Rough figures, taken from calculations and perturbed at random

compound	symmetry	system	theory	result
monoclinic ZrO2	-	Al_Zr-Ta_Zr pair	approximate HSE06	binding energy (positive if they attract) (Al_Zr(-1) + Ta_Zr(+1) → Al_Zr–Ta_Zr(0)) 0.6 eV
monoclinic HfO2	P21/c	tin atom occupying a hafnium site beside barium replacing a hafnium atom	approximate HSE06	reaction energy gain for Ba_Hf(-2) + Sn_Hf(0) → Ba_Hf–Sn_Hf(-2) 0.51 eV